tetragonal Ca2ThTa2N6 (calcium thorium tantalum nitride) (space group I4/mmm), (001) face by ML-r2SCAN → IP 3.10 eV
Hf2Pd/GaN (10-10) metal-semiconductor junction by ML-r2SCAN with HSE06 band edges (remark: this method failed a lab check) → Ec − EF at the interface 0.63 eV